Learned estimates of DFT results (not calculations)

ML-r²SCAN+rVV10 run on Ga [R-3m], dilute Co solute finished: heat of solution from its element = 0.59 eV
ML-r²SCAN run on Hf [P6/mmm], dilute Ir solute finished: heat of solution from its element = -0.50 eV